{"compound": "LaAg2SnS4", "space_group": "P2/m", "method": "ML-r2SCAN+rVV10", "Im ε_inter at ħω = 3 eV": 6.78}
{"compound": "CuZn (110)/Bi2O3 (010) stack", "method": "ML-r2SCAN+rVV10", "remark": "this method failed a lab check", "adhesion work (no more than twice the surface energy of the metal) [J m⁻²]": 0.69}